Compound, Method, Remark, Result
P-421c Pd4Se(001) on P63/mmc Li3P(0001), ML-r2SCAN+rVV10, this method failed a lab check, work of separation 2.2 J/m²
CoTl on amorphous Al2O3 with 4.5 O/nm² between them, ML-r²SCAN, a learned potential made the glass, unrelaxed work of separation 1.5 J/m²